To the reader: each result here is what a machine-learned model estimates the named functional would give, not a calculation or measurement. Some random noise has been added.

For a complex of one Mn atom in an interstitial position and substitutional H at nearest-neighbour separation in germanium (remark: all defects neutral), the surrogate HSE06 defect-defect binding energy is 3.25 eV.
The surrogate r2SCAN+rVV10 prediction for the relaxed work of adhesion of the Ru(0001)/B-ended VB2(0001) (aluminium diboride structure) interface after the addition of Cl at 0.56 monolayer coverage (remark: this method has passed no lab check, and failed one on pairs that react) is about 0.5 J/m².
Entry for Si (Fd-3m) containing an interstitial Ag atom attached to a complex of one vacancy and four Sn on adjoining lattice sites: surrogate HSE06 neutral-interstitial binding energy = 1.3 eV.
What does surrogate r2SCAN give for the minimum segregation energy (interface minus semiconductor interior, at the most favourable site) of an interstitial C atom at the interface of Ba (bcc) on Si(001) (remark: an idealized interface)? -3.24 eV.
Note that the surrogate r2SCAN interfacial work of separation for a film of RuAl(110) on α-MoB-type WB(112) with 11.7 atoms of C per square nanometre at the interface (remark: not checked against measurements) is 2.66 J/m².
We consider one Pt atom in an interstitial position paired with substitutional S on the Ge site at nearest-neighbour distance in Ge, for which the surrogate HSE06 defect binding energy (pair and separate parts all uncharged, positive means bound) is 1.26 eV.
With surrogate HSE06, the pair binding strength (energy by which the neutral pair lies below its separate neutral constituents) for the 1NN complex of Fe on the Ga sublattice with one Mo atom in place of a host Ga atom in zinc-blende GaSb is 0.01 eV.
What does surrogate HSE06 give for the pair dissociation energy (energy needed to split the neutral pair into isolated neutral defects) of Pd at a site normally held by Si in the first coordination shell of the B interstitial in β-Si3N4? 9.3 eV.
Within the surrogate HSE06 approximation, the neutral-pair binding energy (positive when the pair is more stable than its separate neutral parts) for the 1NN complex of a single O vacancy with Y at a site normally held by Al in Al2O3 (C2/m) takes the value about 0.6 eV.
For a monovacancy with one Te and one N substituted in its first shell in Si (remark: all defects neutral), the total vacancy-dopant binding energy expected from surrogate HSE06 is 5.6 eV.
Within surrogate HSE06, the binding energy (separated minus paired, all defects neutral) for substitutional Sr on the Si site as a nearest neighbour of Bi occupying one Si site in Si comes to 1.8 eV.
If surrogate HSE06 is used for SiGe containing the Sb-on-Ge substitution and La on the Si sublattice as nearest neighbours (remark: all defects neutral), the resulting binding energy is about 2.0 eV.
Surrogate HSE06 incremental binding energy (separate cluster and interstitial minus the combined complex, all neutral) for interstitial B added to the Si2V cluster in germanium: about 5.69 eV.
Evaluating the work of separation (relaxed, with the impurity staying on whichever surface gives the lower energy) for Ru(0001) in contact with Zr-ended ZrB2(0001) (aluminium diboride structure) across an interface containing 6.4e14 atoms/cm² of Mg (remark: this method has passed no lab check, and failed one on pairs that react) with surrogate r2SCAN+rVV10 gives 2.50 J/m2.
Note that the surrogate r2SCAN relaxed work of adhesion for Au(001) deposited over a sheet density of 7.1e14 Si atoms per cm² on rutile-type IrO2(100) (remark: not checked against measurements) is 0.7 J/m².
Note that the surrogate HSE06 neutral-state binding energy for Nb substituting for Ge and Ca substituting for Ge side by side in SiGe (F-43m) is about 1.76 eV.
The surrogate r2SCAN result for the solute segregation energy (energy with the dopant at its preferred interface site less that with it in the semiconductor) of the Ir (fcc)/Si(001) interface with one vanadium atom in an interstitial position (remark: an idealized interface) is -1.73 eV.
